Estimates, from a fitted model

Columns: ML-estimated direct gap [electron volts]; ML-estimated enthalpy of formation from the elements [eV atom⁻¹]
Rb5TiSb8 is 0.68, -0.46
Sn₂Ag₂Sr₃Se₈ is 1.8, -1.13
GaB₃S₆ is 3.3, -0.61
SnAl₄C₄ is 2.5, -0.09
Ga₀.₉In₀.₁Sb₂H₁₅C₅Cl₄ is 4.0, -0.22
Au₆SnS₁₀ is 1.4, -0.09
EuRb₃Cl₆ is 2.8, -2.35
CaTa₂.₉Nb₁.₁O₁₁ is 4.3, -3.15
La₁.₁Bi₀.₉S₃ is 1.4, -1.47
Ti₀.₀₉Fe₂.₉₁O₄ is 1.4, -1.71
Ge₀.₇Pb₀.₃S is 1.4, -0.43
H3C2Te0.8S0.2O is 2.1, -0.23
Rb2HfBr6 is 4.1, -1.93
AgDySrSe₃ is 2.4, -1.69
AgInI₄ is 2.6, -0.53
Na₄EuC₁₀Rh₂ is 1.5, -0.05